Learned estimates of DFT results (not first-principles results)

With ML-r2SCAN+rVV10 shifted to the HSE06 gap, we obtain for RbNa₂PTe₄ in P4̄2₁c a static electronic birefringence of 0.07.
Calculations on K₂CeS₂Cl₂ in I4/mmm with ML-r2SCAN+rVV10 shifted to the HSE06 gap yield a static electronic birefringence of 0.3.
With ML-r2SCAN+U shifted to the HSE06 gap, we obtain for NiTaO₄ in Pnc2 a static electronic birefringence of 0.4.
With ML-r2SCAN shifted to the HSE06 gap, we obtain for Rb₂ZnZrSeS₃ in Cm a static electronic birefringence of 0.23.
Calculations on Sr7Tm2ZnSn8O27 in P-1 with ML-r2SCAN shifted to the HSE06 gap yield a static electronic birefringence of 0.007.
With ML-r2SCAN+U shifted to the HSE06 gap, we obtain for GaP(BO₃)₂ in R3̄ a static electronic birefringence of 0.06.
Calculations on Si₂₈H₂₄N₈O₁₀Zn in P1̄ with ML-r2SCAN+rVV10 shifted to the HSE06 gap yield a static electronic birefringence of 0.10.
Calculations on KLa₅Te₈ in I4̄ with ML-r2SCAN+rVV10 shifted to the HSE06 gap yield a static electronic birefringence of 0.03.
With ML-r2SCAN+rVV10 shifted to the HSE06 gap, we obtain for C₁₂H₁₅ClO₃Mo in C2 a static electronic birefringence of 0.10.
With ML-r2SCAN shifted to the HSE06 gap, we obtain for SmSc₂IO₈ in Cmmm a static electronic birefringence of 0.11.
With ML-r2SCAN+U+rVV10 shifted to the HSE06 gap, we obtain for BaGe₃Cl₈ in R3̄m a static electronic birefringence of 0.10.
Calculations on V₃SIBr₆ in Cm with ML-r2SCAN+U+rVV10 shifted to the HSE06 gap yield a static electronic birefringence of 0.27.
With ML-r2SCAN+U shifted to the HSE06 gap, we obtain for V₂O₃F in Amm2 a static electronic birefringence of 0.3.
Calculations on C₂₄H₂₈Nb₄O₁₄ in P1 with ML-r2SCAN+rVV10 shifted to the HSE06 gap yield a static electronic birefringence of 0.13.
Calculations on RbNaHg₂Cl₆ in R3̄ with ML-r2SCAN+rVV10 shifted to the HSE06 gap yield a static electronic birefringence of 0.04.
Calculations on Y₃AcS₆ in P1 with ML-r2SCAN shifted to the HSE06 gap yield a static electronic birefringence of 0.03.
With ML-r2SCAN shifted to the HSE06 gap, we obtain for Sr₈Mg₂ZnIn₆O₂₁ in P6̄ a static electronic birefringence of 0.06.
Calculations on C4H12BSi in P-1 with ML-r2SCAN+rVV10 shifted to the HSE06 gap yield a static electronic birefringence of 0.03.
With ML-r2SCAN shifted to the HSE06 gap, we obtain for ScNbNi₂Sn₂ in I4̄2d a static electronic birefringence of 0.016.
Calculations on CaRh₂P₂ in P3₂21 with ML-r2SCAN shifted to the HSE06 gap yield a static electronic birefringence of 0.5.
Calculations on K₂Pu₂VAsO₁₀ in Cmc2₁ with ML-r2SCAN shifted to the HSE06 gap yield a static electronic birefringence of 0.08.
With ML-r2SCAN+rVV10 shifted to the HSE06 gap, we obtain for UOCl₂ in Cm a static electronic birefringence of 0.13.
With ML-r2SCAN+rVV10 shifted to the HSE06 gap, we obtain for C13H11ClO4 in P-1 a static electronic birefringence of 0.4.
Calculations on Si₁₅O₈N₁₄ in C2/m with ML-r2SCAN shifted to the HSE06 gap yield a static electronic birefringence of 0.05.